Provenance: each value below was estimated by a machine-learned model emulating the named method, and none was calculated or measured. Some random noise has been added.

The surrogate HSE result for the interstitial binding energy (relative to the existing neutral cluster and a distant neutral interstitial, positive if bound) of the F_i defect attached to the vacancy-dopant cluster S3V in elemental silicon-I is 3.3 eV.
The table lists the surrogate r2SCAN+rVV10 work of separation (relaxed, with the impurity staying on whichever surface gives the lower energy) for TiN(001) on polar orthorhombic hafnia-type ZrO<sub>2</sub>(210) with Cr at a dose of 7.8e14 cm^-2 between them (remark: this method failed a lab check: a work of adhesion's change between two substrates) as 2.0 J/m².
The surrogate r²SCAN prediction for the interface segregation energy (lowest-energy interface site minus semiconductor bulk site) of an extra Cr atom between lattice sites where NbRh<sub>3</sub> meets SiGe(001) (remark: an idealized interface) is -2.4 eV.
Estimated binding energy (positive if bound) for neutral defects for P on Si's site next to interstitial Fe in diamond cubic Si (Fd-3m) (surrogate HSE): 0.5 eV.
The relaxed separation work for an overlayer of Ag(111) on Ni<sub>2</sub>B(112) with Cl at an areal density of 12.0 nm^-2 at the buried interface (remark: not checked against measurements), according to surrogate r²SCAN, is 1.35 J/m².
Next is the Ta adatom immediately neighbouring a single O atom replacing S in monolayer WS<sub>2</sub> (remark: all defects neutral), where surrogate HSE puts the pairwise binding energy at 0.80 eV.
For a cluster of one Mg and one Sb substituted next to a vacancy in diamond-cubic germanium, the surrogate HSE overall cluster binding energy (all species neutral, positive when more stable than the fully separated parts) is 3.7 eV.
For reference, the surrogate HSE neutral-pair binding energy for Al on the Mo sublattice and a vacant Se site in adjacent positions in the monolayer MoSe<sub>2</sub> lattice is 2.63 eV.
We consider the Al_Ge substitutional defect sitting between the Mo<sub>3</sub>Ge film and the Ge(111) surface (remark: an idealized interface), for which the surrogate r²SCAN segregation energy per dopant atom is -0.9 eV.
Surrogate HSE predicts the binding energy (neutral pair from neutral constituents, positive means attraction) for Y on In's site next to interstitial S in InGaZnO4 (P2/m, an ordered alloy) to be 0.2 eV.
Within surrogate r2SCAN+rVV10, the interfacial work of separation for Au(111) on Ti-terminated TiB<sub>2</sub>(0001) with Mn at an areal density of 9.0 nm^-2 trapped beneath the film (remark: this method has passed no lab check, and failed one on pairs that react) comes to 3.74 J/m².
The surrogate HSE data give the pairing energy (energy cost of separating the pair) for neutral defects for the nitrogen–yttrium complex (N(Si)–Y(Si)) in diamond cubic elemental silicon (Fd-3m) as about 3.4 eV.
